Surrogate-model predictions

ML-r2SCAN+rVV10 run on I4_1md TaAs (101) covered by P6_3/mmc MnSb (10-10) finished: work of separation = 2.02 J/m²
ML-r2SCAN+rVV10 run on Fm-3m Pd(111) on Pm-3m Ti3InN(110) finished: work of separation = 5.12 J/m²
ML-r2SCAN+rVV10 run on P6/mmm NbB2(0001) on P6/mmm SrPd5(10-10) finished: work of separation = 4.8 J/m²
ML-r2SCAN+rVV10 run on Sb (0001) coating on tugarinovite-type MoO2 (−101) (remark: this method has passed no lab check, and failed one on pairs that react) finished: work of separation = 0.33 J/m²
ML-r2SCAN+rVV10 run on P63/mmc Tl(10-11) on I-4 Ni3P(110) finished: work of separation = 1.59 J/m²
ML-r2SCAN+rVV10 run on Cmc2_1 K2Se3 (010) covered by R-3m NaErS2 (10-14) finished: work of separation = 0.56 J/m²
ML-r2SCAN+rVV10 run on P-4m2 InGaSb2 (100) [zincblende (110)] covered by P2_1/c SrNb2O6 (010) finished: work of separation = 0.45 J/m²
ML-r2SCAN+rVV10 run on Al3Sc (111) coating on fluorite-type CoSi2 (110) (remark: this method has passed no lab check, and failed one on pairs that react) finished: work of separation = 2.78 J/m²
ML-r2SCAN+rVV10 run on P4/mmm TiAl (110) covered by I4/mmm TiAl3 (001) finished: work of separation = 3.16 J/m²
ML-r2SCAN+rVV10 run on Pt(111) on TaN(10−10) (tungsten carbide structure) (remark: this method has passed no lab check, and failed one on pairs that react) finished: work of separation = 2.3 J/m²
ML-r2SCAN+rVV10 run on I4/mcm Zr2Ni (110) covered by Pm-3m YbIn (111) finished: work of separation = 3.31 J/m²
ML-r2SCAN+rVV10 run on Pnnm CaBr2 (010) covered by P-6m2 MoP (10-11) (remark: this method failed a lab check: work of separation) finished: work of separation = 0.88 J/m²
ML-r2SCAN+rVV10 run on P2/c InTaO4 (110) covered by F-43m BN (110) finished: work of separation = 1.93 J/m²
ML-r2SCAN+rVV10 run on P63/mmc Mo2GaC(10-10) on Ccce AuSn4(001) finished: work of separation = 1.44 J/m²
ML-r2SCAN+rVV10 run on Pm-3m BaMoO3(110) on I4/mmm In(101) finished: work of separation = 0.73 J/m²
ML-r2SCAN+rVV10 run on Fm-3m ScN (100) covered by Im-3m W (100) (remark: this method failed a lab check: work of separation) finished: work of separation = 5.06 J/m²
ML-r2SCAN+rVV10 run on Fd-3m Ge (100) covered by Fdd2 PdF4 (010) finished: work of separation = 3.89 J/m²
ML-r2SCAN+rVV10 run on I4/mcm TlInTe2 (110) covered by I-42d CuInSe2 (110) finished: work of separation = 0.79 J/m²
ML-r2SCAN+rVV10 run on P63/mmc C(0001) on P63/mmc Ru(10-11) finished: work of separation = 0.55 J/m²
ML-r2SCAN+rVV10 run on Fm-3m CaSe (100) covered by Fm-3m Li2S (110) finished: work of separation = 0.37 J/m²
ML-r2SCAN+rVV10 run on Sc (0001) coating on tugarinovite-type MoO2 (100) (remark: this method has passed no lab check, and failed one on pairs that react) finished: work of separation = 3.81 J/m²
ML-r2SCAN+rVV10 run on P3_121 AlAsO4 (01-12) covered by P4_12_12 SiO2 (100) finished: work of separation = 2.59 J/m²
ML-r2SCAN+rVV10 run on P63/mmc YCuO2(10-10) on I4/mmm Th2N2Te(101) finished: work of separation = 0.97 J/m²
ML-r2SCAN+rVV10 run on P4/mmm MnPt(101) on Fm-3m PmPo(100) finished: work of separation = 2.09 J/m²
ML-r2SCAN+rVV10 run on Pnma LaAsTe (001) covered by Pnma SrHfO3 (101) finished: work of separation = 1.41 J/m²
ML-r2SCAN+rVV10 run on R-3c LaAlO3 (10-14) covered by Cc Cu2SnS3 (010) finished: work of separation = 1.07 J/m²
ML-r2SCAN+rVV10 run on P3_121 AlAsO4 (0001) covered by Fd-3m Si (111) finished: work of separation = 1.73 J/m²
ML-r2SCAN+rVV10 run on Re(0001) on TaSi2(0001) (C40 structure) (remark: this method has passed no lab check, and failed one on pairs that react) finished: work of separation = 4.68 J/m²
ML-r2SCAN+rVV10 run on P6_3mc BeO (10-10) covered by Cmce P (010) finished: work of separation = 0.39 J/m²
ML-r2SCAN+rVV10 run on P-31m PbSb2O6 (11-20) covered by Fd-3m LaPt2 (111) (remark: this method failed a lab check: work of separation) finished: work of separation = 3.59 J/m²
ML-r2SCAN+rVV10 run on Pn-3m Cu2O (111) covered by P6_3/mmc Be (0001) (remark: this method failed a lab check: work of separation) finished: work of separation = 2.91 J/m²
ML-r2SCAN+rVV10 run on R-3m Ti8C5(01-12) on Fm-3m TbAs(100) finished: work of separation = 2.32 J/m²